Estimated by a model fitted to DFT

With surrogate r2SCAN+rVV10, we obtain for a Cu (100)/Lu₂Ti₂O₇ (100) stack (remark: this method failed a lab check: work of separation) an ideal work of separation of 0.92 J m⁻².
Calculations on a Sn (100)/Mo₂GaC (0001) stack with surrogate r2SCAN+rVV10 yield an ideal work of separation of 3.36 J m⁻².
With surrogate r2SCAN+rVV10, we obtain for a CaCd₂P₂ (101̄1)/ZnO (101̄0) stack an ideal work of separation of 1.12 J m⁻².
Calculations on an Y₅Si₃ (0001)/hexagonal Co (0001) stack with surrogate r2SCAN+rVV10 yield an ideal work of separation of 3.2 J m⁻².
Calculations on P6/mmm CoSn(10-10) on P21212 Pd7Se4(110) with surrogate r2SCAN+rVV10 yield an ideal work of separation of 2.99 J m⁻².
Calculations on a ThTe (110)/ZnF₂ (110) stack with surrogate r2SCAN+rVV10 (remark: this method failed a lab check: work of separation) yield an ideal work of separation of 1.43 J m⁻².
With surrogate r2SCAN+rVV10, we obtain for Cu3Au(111) on MoSi2(110) (molybdenum disilicide structure) (remark: this method has passed no lab check, and failed one on pairs that react) an ideal work of separation of 3.12 J m⁻².
Calculations on a Pt (111)/Mg₂NF (101) stack with surrogate r2SCAN+rVV10 (remark: this method failed a lab check: work of separation) yield an ideal work of separation of 1.44 J m⁻².
With surrogate r2SCAN+rVV10, we obtain for a Ni₃Sn₄ (001)/FeAl₃Si₂ (001) stack an ideal work of separation of 2.28 J m⁻².
Calculations on a Cu (110)/BeF₂ (101̄0) stack with surrogate r2SCAN+rVV10 (remark: this method failed a lab check: work of separation) yield an ideal work of separation of 0.58 J m⁻².
Calculations on a NbP (101)/YAg (111) stack with surrogate r2SCAN+rVV10 yield an ideal work of separation of 3.07 J m⁻².
Calculations on Cr(110) on MoB2(10−14) (rhombohedral MoB2 structure) with surrogate r2SCAN+rVV10 (remark: this method has passed no lab check, and failed one on pairs that react) yield an ideal work of separation of 4.37 J m⁻².
With surrogate r2SCAN+rVV10, we obtain for a SiTe₂ (0001)/ZrSi₂ (010) stack an ideal work of separation of 2.15 J m⁻².
Calculations on a BaAg₅ (101̄0)/LiNbO₃ (112̄0) stack with surrogate r2SCAN+rVV10 (remark: this method failed a lab check: work of separation) yield an ideal work of separation of 1.08 J m⁻².
Calculations on R-3m Ti8C5(01-15) on Pm-3m LuPd(100) with surrogate r2SCAN+rVV10 yield an ideal work of separation of 2.96 J m⁻².
Calculations on a NbGa₃ (001)/Nb₅N₆ (0001) stack with surrogate r2SCAN+rVV10 yield an ideal work of separation of 2.2 J m⁻².